Machine-learning estimates, not calculations

{"compound": "Pnma SrNbO₃(100) on an Ibam SiS₂(010) substrate", "method": "surrogate r2SCAN+rVV10", "remark": "this method failed a lab check: work of separation", "work of separation [J/m²]": 0.89}
{"compound": "Pm3̄m Cu₃Au(111) on a P6₃/mmc Tm(0001) substrate", "method": "surrogate r2SCAN+rVV10", "work of separation [J/m²]": 3.33}
{"compound": "I4/mcm Hf2Si(101) on C2/m Ta2Te3(20-1)", "method": "surrogate r2SCAN+rVV10", "work of separation [J/m²]": 1.36}
{"compound": "Nb(110) on Sc2Si2O7(110) (thortveitite structure)", "method": "surrogate r2SCAN+rVV10", "remark": "this method failed a lab check: a work of adhesion's change between two substrates", "work of separation [J/m²]": 1.52}
{"compound": "Fm3̄m TiN(100) on a P6₃/mmc Lu(101̄1) substrate", "method": "surrogate r2SCAN+rVV10", "work of separation [J/m²]": 2.7}
{"compound": "P6₃22 Ni₃N(112̄1) on a Fm3̄m LaH₂(111) substrate", "method": "surrogate r2SCAN+rVV10", "work of separation [J/m²]": 2.77}
{"compound": "AgMg(110) on Zr-ended ZrB2(0001) (aluminium diboride structure)", "method": "surrogate r2SCAN+rVV10", "remark": "this method has passed no lab check, and failed one on pairs that react", "work of separation [J/m²]": 2.75}
{"compound": "Fm-3m InTe(110) on P21/c MoO2(10-1)", "method": "surrogate r2SCAN+rVV10", "work of separation [J/m²]": 0.55}